Machine-learning estimates, not calculations

Within estimated r2SCAN+rVV10, an orthorhombic LaRh(111)/L21 Co2FeGa(100) junction is found to have a work of separation (WoS) of 3.02 J/m2.

an orthorhombic RuSb2(110)/rhombohedral InBO3(10-14) junction was studied in estimated r2SCAN+rVV10, where its work of separation (WoS) equals 0.52 J/m2.

Within estimated r2SCAN+rVV10, the interface between Pt3Sn(111) and Si-terminated Mo3Si(110) (A15 structure) (remark: this method has passed no lab check, and failed one on pairs that react) is found to have an interfacial cleavage energy of 3.34 J/m2.

the interface between Re(0001) and Ta2O5(110) (B-type pentoxide structure) was studied in estimated r2SCAN+rVV10 (remark: this method failed a lab check: a work of adhesion's change between two substrates), where its interfacial cleavage energy equals 1.64 J/m2.